Surrogate-model predictions for possibly hypothetical materials.

- BaIr2 (P63/mmc): ML-r2SCAN highest plasma frequency 4.32 eV
- tetragonal CaAu₂AgGa (P4/nmm, No. 129): ML-r2SCAN highest plasma frequency 5.68 eV
- monoclinic Sr₄Ca₂Al₃In₂Ga₄ (C2/m, No. 12): ML-r2SCAN highest plasma frequency 3.08 eV
- tetragonal Pt₆AsGa (P4/mmm, No. 123): ML-r2SCAN highest plasma frequency 2.80 eV
- rhombohedral Al₈BP₅ (R3̄m, No. 166): ML-r2SCAN highest plasma frequency 2.71 eV
- hexagonal Y₃RuIr₁₂ (P6₃/mmc, No. 194): ML-r2SCAN highest plasma frequency 3.59 eV
- rhombohedral La₈CoSn₅ (R3̄m, No. 166): ML-r2SCAN highest plasma frequency 1.56 eV
- monoclinic Zr₂W₃B₃ (P2₁/m, No. 11): ML-r2SCAN highest plasma frequency 3.81 eV
- rhombohedral Ca₂MgAu₇ (R3̄m, No. 166): ML-r2SCAN highest plasma frequency 5.27 eV
- trigonal CeTa₆B₃Sb₁₂Ir₃Os₄ (P3m1, No. 156): ML-r2SCAN highest plasma frequency 2.16 eV
- trigonal Ti₂PdPt₉ (P3m1, No. 156): ML-r2SCAN highest plasma frequency 4.30 eV
- rhombohedral Dy₂AlGe (R3m, No. 160): ML-r2SCAN highest plasma frequency 3.38 eV
- Sc5Sb2Ru5Pt2Au2 (I4/mcm): ML-r2SCAN highest plasma frequency 3.68 eV
- tetragonal SrGa (P4/nmm, No. 129): ML-r2SCAN highest plasma frequency 3.73 eV
- monoclinic Ca₃Au₃Pt₈ (C2/m, No. 12): ML-r2SCAN highest plasma frequency 3.75 eV
- tetragonal SrYGa₂ (P4/mmm, No. 123): ML-r2SCAN highest plasma frequency 4.95 eV
- monoclinic IrPd₆Pt₂ (C2/m, No. 12): ML-r2SCAN highest plasma frequency 5.55 eV
- orthorhombic La₃Mg₄Y₄ (Immm, No. 71): ML-r2SCAN highest plasma frequency 2.51 eV
- trigonal BaZr₂Ga₂Ni₁₂Ag (P3m1, No. 156): ML-r2SCAN highest plasma frequency 2.60 eV
- tetragonal Ba₂Ca₆Mg₂CN (P4/mmm, No. 123): ML-r²SCAN+rVV10 highest plasma frequency 2.37 eV
- tetragonal LaMg₇Zr₂ZnSb₂Au₂ (I4/mmm, No. 139): ML-r²SCAN+rVV10 highest plasma frequency 3.70 eV
- Ca5AgPt4 (C222): ML-r2SCAN highest plasma frequency 3.94 eV
- La2PdZn3Ga4 (P-4m2): ML-r2SCAN highest plasma frequency 4.92 eV
- tetragonal Mg₂Ni₂Ge (P4/mbm, No. 127): ML-r2SCAN highest plasma frequency 6.09 eV